stack with a mixed oxide of uranium (50%) and scandium (50%) between amorphous SiO₂ and amorphous HfO₂; ML-r2SCAN (remark: a learned potential made the glass; this method failed a lab check; the HfO2 is largely crystalline); threshold voltage shift -0.153 V
stack with a mixed oxide of gadolinium (75%) and gallium (25%) between amorphous SiO₂ and amorphous HfO₂; ML-r2SCAN (remark: a learned potential made the glass; this method failed a lab check; the HfO2 is largely crystalline); threshold voltage shift -0.345 V
stack with a mixed oxide of silver (75%) and polonium (25%) between amorphous SiO₂ and amorphous HfO₂; ML-r2SCAN (remark: a learned potential made the glass; this method failed a lab check; the HfO2 is largely crystalline); threshold voltage shift -0.921 V
stack with a mixed oxide of lutetium (75%) and thallium (25%) between amorphous SiO₂ and amorphous HfO₂; ML-r2SCAN (remark: a learned potential made the glass; this method failed a lab check; the HfO2 is largely crystalline); threshold voltage shift -0.482 V
stack with a mixed oxide of titanium (75%) and germanium (25%) between amorphous SiO₂ and amorphous HfO₂; ML-r2SCAN (remark: a learned potential made the glass; this method failed a lab check; the HfO2 is largely crystalline); threshold voltage shift -0.081 V
stack with a mixed oxide of tantalum (75%) and beryllium (25%) between amorphous SiO₂ and amorphous HfO₂; ML-r2SCAN (remark: a learned potential made the glass; this method failed a lab check; the HfO2 is largely crystalline); threshold voltage shift -0.067 V
stack with a mixed oxide of barium (50%) and cesium (50%) between amorphous SiO₂ and amorphous HfO₂; ML-r2SCAN (remark: a learned potential made the glass; this method failed a lab check; the HfO2 is largely crystalline); threshold voltage shift -1.845 V
amorphous SiO2/HfO2 with an oxide layer of 75% Mo and 25% Sn; ML-r2SCAN (remark: a learned potential made the glass; this method failed a lab check; the HfO2 is largely crystalline); threshold voltage shift -0.230 V
amorphous SiO2/HfO2 with an oxide layer of 75% C and 25% Dy; ML-r2SCAN (remark: a learned potential made the glass; this method failed a lab check; the HfO2 is largely crystalline); threshold voltage shift -0.499 V
amorphous SiO2/HfO2 with an oxide layer of 75% Nd and 25% Sr; ML-r2SCAN (remark: a learned potential made the glass; this method failed a lab check; the HfO2 is largely crystalline); threshold voltage shift -0.774 V
amorphous SiO2/HfO2 with an oxide layer of 50% In and 50% Be; ML-r2SCAN (remark: a learned potential made the glass; this method failed a lab check; the HfO2 is largely crystalline); threshold voltage shift -0.039 V
stack with a mixed oxide of aluminum (75%) and sodium (25%) between amorphous SiO₂ and amorphous HfO₂; ML-r2SCAN (remark: a learned potential made the glass; this method failed a lab check; the HfO2 is largely crystalline); threshold voltage shift -0.460 V